Estimated by a model fitted to DFT

| formula | symmetry | case | method | remark | result |
|---|---|---|---|---|---|
| baddeleyite (ZrO2) | - | indium atom occupying a zirconium site next to substitutional silicon on the zirconium sublattice | ML-HSE06 | - | energy gain upon In_Zr(-1) + Si_Zr(0) → In_Zr–Si_Zr(-1) 0.37 eV |
| SiC | F-43m | interstitial Cr atoms [+2], 3C | surrogate r2SCAN | - | kinetic barrier to long-range diffusion 2.82 eV |
| polar orthorhombic HfO2 | Pca21 | C replacing an O atom paired with Ca at a Hf site | surrogate HSE06 | shallow levels aren't counted | thermodynamic +4/+2 level above the valence band 2.91 eV |
| diamond (C) | - | complex of a Ge atom occupying a C site and Zr in place of one C atom | ML-HSE06 | - | fixed-charge binding energy (q = +1) -0.37 eV |
| θ-Al2O3 | - | C on O's site next to Zr on Al's site | ML-estimated HSE06 | - | energy released by the reaction C_O(0) + Zr_Al(+1) → C_O–Zr_Al(+1) 0.11 eV |
| crystalline InGaZnO4, with Ga and Zn ordered in rows | - | nearest-neighbor pair of substitutional Sc on the Zn sublattice and a Re atom occupying a Ga site | ML-predicted HSE06 | - | E_B (neutral) 0.18 eV |
| silicon | - | Y on the Si site paired with a Si vacancy [-1] | estimated HSE06 | - | rate-limiting migration barrier 2.57 eV |
| β-Ga2O3 | C2/m | Si_Ga-Ta_Ga pair | estimated HSE06 | shallow levels aren't counted | transition level above valence band (+3/+2) 3.09 eV |
| wurtzite GaN | P63mc | Hf substituting for Ga and C at a site normally held by N on neighbouring sites | ML-predicted HSE06 | - | binding energy when E_F lies at mid-gap 0.5 eV |
| Ge | - | mobile interstitial C, q = +2, diamond-cubic | surrogate r2SCAN | - | migration barrier 0.7 eV |
| ZnTe | F-43m | vanadium interstitial migration, zinc-blende, q = +2 | ML-predicted r2SCAN | - | migration barrier 1.24 eV |
| Hf0.5Zr0.5O2 in hafnia's polar orthorhombic form, with Hf and Zr in alternate (001) planes | - | complex of Ge at a Zr site and Si in place of one Zr atom | ML-predicted HSE06 | - | pair binding energy at total charge +2 0.37 eV |